Estimated by a model fitted to DFT

| Crystal | Theory | Work of separation [J/m²] |
|---|---|---|
| BaO(100) on a BaWO4(112) substrate | estimated r2SCAN+rVV10 | 0.6 |